Estimates, from a fitted model

# ML-estimated bulk modulus [GPa]; ML-estimated enthalpy of formation ΔH_f [eV/atom]
R-3m Sb2Te2O: 41.0, -0.48
Mn1.2Cr1.8N1.1: 163, -0.44
Rb(SiSb3)4: 28.9, -0.07
Zr0.75Hf2.25P2: 151, -1.33
Tl4In2S5: 22.9, -0.53
Cr4Fe2As5: 93, -0.27
Eu0.7Ca0.3O: 106, -3.21
Dy2Zn3As2O9: 94, -2.33
K2MgC1.92Si0.08O6: 57, -2.19
MnMg4S5: 72, -1.59
NaHgP0.75Te0.25O4: 73, -1.81
LiZn2S3: 61, -1.13
MnPPd: 113, -0.55
Sr0.92Os4Sb9.3Sn2.7: 106, -0.20
DyCo4B4: 226, -0.47
SrCuPF: 78, -1.96